- Sn4Ag4Ca3Ba3N8 in P-31m, neutral Ag-site vacancy (VAg): ML-r2SCAN+rVV10 net magnetic moment of the vacancy supercell relative to the pristine supercell 0.009 μ_B
- Ag2Pt3Ba in P6/mmm: ML-r2SCAN meta-GGA elastic modulus 137 GPa
- AlScTeP4O15 in P212121: ML-r2SCAN shifted to the HSE06 gap Δn at 589 nm 0.038
- Sc2Ti2CoPt2Rh in R3c: ML-r2SCAN meta-GGA average volume per atom 15.9 A^3/atom